Estimates, from a fitted model

Columns: ML-estimated shear modulus [gigapascals]; ML-estimated thermal conductivity k [W/(m K)]; ML-estimated modulus of compression [gigapascals]
Fe$_2$PbBr$_7$Cl, 6.9, 0.86, 15.1
SnRuAu$_2$, 45.2, 24.9, 163
Co$_{2.574}$Fe$_{0.351}$Ba$_{0.081}$Hg$_{0.069}$Al$_{1.9}$Si$_3$O$_{12}$, 94, 4.34, 180
NbPt, 126, 45.8, 245
K$_4$Zn$_{10}$InAs$_9$, 22.1, 1.51, 40.0
Sn2SiO4 (space group R-3), 25.9, 3.11, 35.1
FeB$_{0.6}$P$_{1.4}$W$_2$, 138, 11.2, 269
BaCuO, 24.5, 1.86, 59
NdGa$_{0.85}$Al$_{0.15}$O$_3$, 85, 4.13, 179
AlW$_2$, 135, 26.7, 249
BaAl2Gd2O7, 94, 2.70, 155
Ca$_{2.98}$Mg$_{0.02}$Al$_{0.04}$Fe$_{1.96}$Si$_3$O$_{12}$, 89, 7.3, 156
TiGe$_{1.87}$Al$_{0.13}$, 79, 15.5, 120
BaSm$_2$Al$_2$O$_7$, 99, 3.16, 157
cubic Hf$_{0.97}$Ta$_{0.03}$C$_{0.967}$ (space group Fm$\bar{3}$m, No. 225), 193, 33.9, 245
Sr3Ag4F10, 19.9, 1.18, 62